These calculated values have been blurred a little, so none is exact

α-Al2O3 [R-3c], complex of calcium at an aluminum site and fluorine on the oxygen site by approximate HSE06 → binding energy of the neutral pair 7.55 eV
wurtzite GaN, Al on Ga's site next to C on Ga's site by approximate HSE06 → binding energy, neutral complex from neutral partners -0.11 eV
4H-SiC, substitutional boron impurity at the silicon site complexed with a substitutional vanadium impurity at the silicon site by approximate HSE06 → binding energy Eb (isolated defects minus complex) for B_Si⁻¹ + vanadium_Si⁰ ⇌ (B_Si-vanadium_Si)⁻¹ -0.3 eV
bixbyite In2O3, substitutional C on the O sublattice next to substitutional Ti on the In sublattice by approximate HSE06 (remark: the host may rearrange around C_O–Ti_In(+5); C_O–Ti_In(+5) may not be converged; the host may rearrange around C_O(+4)) → defect-pair binding energy for C_O(+4) + Ti_In(+1) → C_O–Ti_In(+5) -0.83 eV
HfO2 [Pca21], complex of Mg substituting for Hf and a Si atom occupying a Hf site by approximate HSE06 (remark: the host may rearrange around Mg_Hf–Si_Hf(0); the host may rearrange around Mg_Hf(+1)) → binding energy at E_F = the host's own trapped hole's level 0.44 eV
silicon, Au on Si's site next to Se on Si's site by approximate HSE06 → binding energy (positive if they attract) (Fermi level at the valence band's top) 1.01 eV